Surrogate-model predictions

Formula; Space group; Case; Theory; Remark; Result
corundum (Al₂O₃); -; complex of iron replacing aluminum and gallium replacing aluminum; ML-estimated HSE06 hybrid DFT; -; Eb for (Fe_Al-Ga_Al)′ from Fe_Al′ + Ga_Al× (> 0 is attractive) 0.02 eV
monoclinic ZrO2; P21/c; N on O's site next to interstitial Li; estimated HSE06 hybrid DFT; shallow levels aren't counted; transition level ε(+3/+5) measured from the VBM 1.48 eV
GaN; -; complex of beryllium replacing gallium and potassium replacing gallium; estimated HSE06 hybrid DFT; shallow levels aren't counted; transition level ε(-3/-2) measured down from the CBM 1 eV
alpha-quartz GeO₂; -; complex of tungsten replacing germanium and a copper interstitial; surrogate HSE06 hybrid DFT; -; Eb for (W_Ge-Cuᵢ)••• from W_Ge•• + Cuᵢ• (> 0 is attractive) -1.11 eV